Values estimated by a neural network for materials that may not exist (not calculations):

AlGaAs$_2$(112) (P-4m2) [zincblende (110)]/Y$_2$O$_3$(110) (Ia-3) heterojunction by ML-r2SCAN+rVV10 with HSE06 band edges -> VBM of the film relative to the substrate 3.18 eV
P63mc BeO(10-10) on Fd-3m Si(110), fit 4 by ML-r2SCAN+rVV10 with HSE06 band edges -> VBM of the film relative to the substrate -4.34 eV
LiZnN(110) (F-43m)/AlInP$_2$(100) (P-4m2) [zincblende (110)] heterojunction by ML-r2SCAN+rVV10 with HSE06 band edges -> VBM of the film relative to the substrate -0.14 eV
ZnSe(100) (F-43m)/BaCu$_2$S$_2$(001) (Pnma) heterojunction by ML-r2SCAN+rVV10 with HSE06 band edges -> VBM of the film relative to the substrate -0.72 eV